- a-Bi–Ta–Nb–Al–O (18.6 at.% Bi, 7.9 at.% Ta, 5.9 at.% Nb, 2.1 at.% Al and 65.5 at.% O): ML-r²SCAN (remark: a learned potential made the glass) static dielectric constant 25.6
- monoclinic Al₃Zn₃Ga₃SiSn₂As₁₂ (111̄) [C2/m, monoclinic]: ML-r²SCAN surface formation energy 0.73 J/m²
- monoclinic Cs₂VSe₃ [C2/m, monoclinic], vacancy-mediated vanadium self-diffusion, ion charge: 2, path: the easiest: ML-r2SCAN+rVV10 on a learned potential's paths barrier height for migration 1.07 eV
- In₀.₆₂₅Ga₀.₃₇₅As₀.₈₁₂₅P₀.₁₈₇₅/GaP₀.₀₆₂₅As₀.₉₃₇₅ heterojunction on a (001) InP substrate: ML-HSE06+SOC (remark: this method failed a lab check) conduction band offset Ec(GaAs₀.₉₃₇₅P₀.₀₆₂₅) − Ec(In₀.₆₂₅Ga₀.₃₇₅As₀.₈₁₂₅P₀.₁₈₇₅) 0.22 eV
- hexagonal CaMg₅In₂Se₈ [P6₃/mmc, hexagonal]: ML-r2SCAN+rVV10 heat of formation -1.34 eV atom⁻¹
- amorphous Ag45Y25In19Fe11 oxide: ML-r2SCAN+rVV10 (remark: a learned potential made the glass) gravimetric density 6.55 g/cc
- PtO₂(110)/PbS(110) interface: ML-r2SCAN+rVV10 (remark: this method failed a lab check) interface separation energy 1.71 J/m²
- orthorhombic Sr₃Pd₄Zn₄ [Immm, orthorhombic], (Pd_Zn + Zn_Pd) defect complex, charge: 0: ML-r²SCAN site-exchange energy for two neighboring atoms 0.59 eV
- GdSi₂ contact to N-terminated diamond(100): ML-r2SCAN with HSE06 band edges (remark: this method failed a lab check; 4f levels left out) Schottky barrier height for electrons 3.30 eV
- cubic BeCr₂S₄ [Fd3̄m, cubic]: ML-r²SCAN static dielectric constant κ 10.8
- trigonal PrInBr (0001) [P3̄m1, trigonal]: ML-r2SCAN+rVV10 vacuum work function 4.08 eV
- orthorhombic BaAg₂ZrSe₄ [I222, orthorhombic]: ML-r2SCAN and r2SCAN+rVV10 static dielectric constant κ 13.7